Estimates for ideal, clean interfaces

| Compound | Theory | Remark | Interfacial work of separation [J m⁻²] |
|---|---|---|---|
| Pm-3m HfRu(110) on P-3m1 CaMg2As2(10-11) | ML-estimated r²SCAN+rVV10 | this method failed a lab check: work of separation | 1.35 |
| ilmenite-type CaSnO₃(011̄2) covered by Ti₂GaC(0001) | ML-estimated r²SCAN+rVV10 | this method failed a lab check: work of separation | 3.25 |